Estimates, from a fitted model

For each compound: ML-estimated dielectric constant; ML-estimated enthalpy of formation [eV/atom]; ML-estimated thermal conductivity λ [W/(m K)]; ML-estimated bandgap [eV]; ML-estimated melting temperature [kelvin]
Sr6Re2SN6: 14.1 -1.07 2.04 1.29 1724
Sr0.6Ba0.4Li2Ta2O7: 36.4 -3.03 1.89 3.90 1728
KClCN: 5.6 -0.77 1.31 5.43 468
Ga0.03Si0.97: 11.9 -0.02 34.6 1.09 1411
monoclinic Li2HfS3O12 (Cc): 7.7 -2.15 2.52 6.52 1060
hexagonal Al0.9In0.1N (P63mc): 9.7 -1.47 19.2 4.95 2386
Fe0.1Zn0.9HO2: 7.6 -1.38 4.66 3.02 932